Machine-learning estimates, not calculations

We ran estimated r2SCAN+rVV10 on Fm-3m TiC(100) on Pm-3m KZnF3(100) (remark: this method failed a lab check: work of separation) and found that its work of separation is 1.21 J/m².

When tetragonal Ti₅Te₄(110) on a TaN(101̄0) [P6̄m2] substrate is calculated with estimated r2SCAN+rVV10, the work of separation is 1.15 J/m².

We ran estimated r2SCAN+rVV10 on tetragonal CuAu(001) on a tetragonal CaHBr(001) substrate (remark: this method failed a lab check: work of separation) and found that its work of separation is 0.38 J/m².

We ran estimated r2SCAN+rVV10 on Fm-3m ScB12(100) on Fm-3m LiBr(100) (remark: this method failed a lab check: work of separation) and found that its work of separation is 0.56 J/m².

When cubic PdAs₂(110) on a cubic YB₆(110) substrate is calculated with estimated r2SCAN+rVV10, the work of separation is 1.99 J/m².

When tetragonal TiGa₃(001) on a cubic Li(100) substrate is calculated with estimated r2SCAN+rVV10, the work of separation is 2.09 J/m².

We ran estimated r2SCAN+rVV10 on P4/mmm FePt(100) on Fd-3m Co3O4(100) (remark: this method failed a lab check: work of separation) and found that its work of separation is 2.96 J/m².

We ran estimated r2SCAN+rVV10 on the Tl(0001)/α-cristobalite-structured SiO₂(111) interface (remark: this method failed a lab check: a work of adhesion's change between two substrates) and found that its work of separation is 0.42 J/m².

We ran estimated r2SCAN+rVV10 on the Ga(010)/layered boron nitride-structured BN(0001) interface (remark: this method failed its lab check) and found that its work of separation is 0.29 J/m².

We ran estimated r2SCAN+rVV10 on the Cd(0001)/TiB(101) interface (remark: this method has passed no lab check, and failed one on pairs that react) and found that its work of separation is 2.14 J/m².

When cubic Nb₃Au(110) on a hexagonal CdSe(112̄0) substrate is calculated with estimated r2SCAN+rVV10 (remark: this method failed a lab check: work of separation), the work of separation is 2.29 J/m².

When cubic Al(100) on a tetragonal BaCu₂O₂(100) substrate is calculated with estimated r2SCAN+rVV10 (remark: this method failed a lab check: work of separation), the work of separation is 1.12 J/m².

When cubic TiRe(110) on a cubic Cu(111) substrate is calculated with estimated r2SCAN+rVV10, the work of separation is 4.23 J/m².

We ran estimated r2SCAN+rVV10 on cubic Cu(100) on a tetragonal CuInTe₂(001) substrate (remark: this method failed a lab check: work of separation) and found that its work of separation is 1.71 J/m².

When the Mo(110)/PbWO₄(001) interface is calculated with estimated r2SCAN+rVV10 (remark: this method failed a lab check: a work of adhesion's change between two substrates), the work of separation is 1.43 J/m².

We ran estimated r2SCAN+rVV10 on hexagonal Ni₃N(0001) on a cubic CdTe(111)A substrate (remark: this method failed a lab check: work of separation) and found that its work of separation is 1.77 J/m².